Surrogate-model predictions

crystal	method	remark	ideal work of separation (W_sep) [J/m^2]
Zr3Te(110)/yttrium tantalate (001) junction	estimated r²SCAN+rVV10	this method failed a lab check: work of separation	2.3